# Neural-network predictions for known or invented materials (not calculations)

YNb2Ir2 (I4/mmm) / ML-r²SCAN / bulk modulus: 174 GPa
Hf3In2GeO12 (P31m, #157) / ML-r²SCAN / bulk modulus: 191 GPa
VCrIr4Co6C6 (Pmm2, #25) / ML-r²SCAN / bulk modulus: 288 GPa
K2GaSe2 (P21/c, #14) / ML-r2SCAN+rVV10 / bulk modulus: 19 GPa
BaPtSnGe2 (P3112, #151) / ML-r²SCAN / bulk modulus: 75 GPa
RbNaSe (P4/nmm, #129) / ML-r2SCAN+rVV10 / bulk modulus: 22 GPa
Sn4HfSe5 (P-6m2, #187) / ML-r²SCAN / bulk modulus: 43 GPa
rubidium tetraperoxotantalate (I-42m, #121) / ML-r2SCAN+rVV10 / bulk modulus: 40 GPa
Hf3Ti10W3C16 (P3, #143) / ML-r²SCAN / bulk modulus: 276 GPa
Al3Si5 (R-3m) / ML-r²SCAN / bulk modulus: 83 GPa
ZnBe3Mo4N8 (Cm) / ML-r²SCAN / bulk modulus: 273 GPa
La2HfPt15Rh2 (R-3m, #166) / ML-r²SCAN / bulk modulus: 208 GPa
Mg4PO5 (Pban) / ML-r2SCAN+U / bulk modulus: 133 GPa
RbHgScF6 (P312, #149) / ML-r²SCAN / bulk modulus: 31 GPa
Sc2VC2 (P-3m1, #164) / ML-r²SCAN / bulk modulus: 125 GPa
VSi23O48 (C2) / ML-r²SCAN / bulk modulus: 40 GPa
Hf2OMoN4 (I-42m, #121) / ML-r²SCAN / bulk modulus: 193 GPa
Fr2Rb2Al2S5 (Cmc21, #36) / ML-r2SCAN+rVV10 / bulk modulus: 21 GPa
ordered Hf0.25Zr0.75N (Pm-3m, #221) / ML-r²SCAN / bulk modulus: 271 GPa
Ta3Rh (Cm, #8) / ML-r²SCAN / bulk modulus: 237 GPa
Y4Co3NiN12 (P4, #75) / ML-r²SCAN / bulk modulus: 142 GPa
Zr3PtGa3 (C2/m, #12) / ML-r²SCAN / bulk modulus: 138 GPa
Ti5W4Al2B4N5 (P4/mmm) / ML-r²SCAN / bulk modulus: 286 GPa
V16Te5Se10O (P-1, #2) / ML-r²SCAN / bulk modulus: 68 GPa